Compound, Symmetry, Theory, Intraband plasma frequency [eV]
tetragonal intermetallic Y₅NiZn₄, P4/mmm, ML-DFT-r2SCAN, 3.84
YCd2Pd4Zn, R-3m, ML-DFT-r2SCAN, 5.59